Estimated by a model fitted to DFT

Within ML-HSE06 hybrid DFT, Nb on Hf's site next to interstitial F in monoclinic HfO2 [P21/c] (remark: shallow levels aren't counted) is found to have a trap depth E$_c$ − E$_t$ (0/-) of 1.72 eV.